Machine-learning estimates, not calculations

At the ML-r2SCAN+rVV10 level, MgF₂(101) covered by KNdTe₂(0001) shows a work of separation of 0.27 J/m².

According to ML-r2SCAN+rVV10, Ca₂SnO₄(101) covered by VRh₃(110) (remark: this method failed a lab check: work of separation) has a work of separation of 2.54 J/m².

According to ML-r2SCAN+rVV10, Fm-3m Au(110) on R-3m KPrTe2(0001) (remark: this method failed a lab check: work of separation) has a work of separation of 0.53 J/m².

At the ML-r2SCAN+rVV10 level, Ga₄GeO₈(201̄) covered by Sn(101) (remark: this method failed a lab check: work of separation) shows a work of separation of 0.64 J/m².

At the ML-r2SCAN+rVV10 level, Gd₂BiO₂(001) covered by RuB₂(100) shows a work of separation of 2.91 J/m².

According to ML-r2SCAN+rVV10, V(100) covered by Ti₅Te₄(110) has a work of separation of 2.26 J/m².

According to ML-r2SCAN+rVV10, Fe(111) covered by V₃Ge(111) has a work of separation of 5.5 J/m².

At the ML-r2SCAN+rVV10 level, Fm-3m HfN(100) on I41md TaP(001) shows a work of separation of 5.57 J/m².

At the ML-r2SCAN+rVV10 level, Ti₂N(111) covered by HgIn(011̄2) shows a work of separation of 2.41 J/m².

According to ML-r2SCAN+rVV10, P42/mnm MgF2(100) on P-43m Cu3TaS4(110) has a work of separation of 0.43 J/m².

According to ML-r2SCAN+rVV10, TiN(001) on Mo2N(101) (anti-anatase structure) (remark: this method has passed no lab check, and failed one on pairs that react) has a work of separation of 2.84 J/m².

At the ML-r2SCAN+rVV10 level, HfSe₃(001) covered by ScRh₃(110) (remark: this method failed a lab check: work of separation) shows a work of separation of 2.32 J/m².